Estimated by a model fitted to DFT

monoclinic HfO2, Mg_Hf-Na_Hf pair; ML-estimated HSE06; binding energy for all-neutral constituents: 1.16 eV
beta-Ga2O3 (C2/m), complex of Cd substituting for Ga and Hf substituting for Ga; estimated HSE06; binding energy (positive if they attract) (Fermi level at mid-gap): 0.53 eV
TiO2, +3 state of the interstitial Ru atom, anatase; ML-predicted HSE06; long-range migration barrier: 1.51 eV
hafnon, HfSiO4, C_O-W_Hf pair; surrogate HSE06 (remark: shallow levels aren't counted); ε(+4/+2) referenced to the valence band edge: 1.97 eV